compound & functional & remark & formation energy per atom (E_form) [eV atom⁻¹] \\
\hline
glassy Si₂₉.₆B₈.₉O₃₉.₄N₂₂.₁ & ML-r2SCAN+rVV10 & a learned potential made the glass & -2.11 \\
melt-quenched amorphous FeSiP (atomic ratio Fe:Si:P = 81:7:12) & ML-r²SCAN & a learned potential made the glass & -0.08 \\
amorphous Ta52Ca33Zr15 & ML-r²SCAN & a learned potential made the glass & 0.33 \\
amorphous Cu71Mg20Y9 & ML-r²SCAN & a learned potential made the glass & -0.06 \\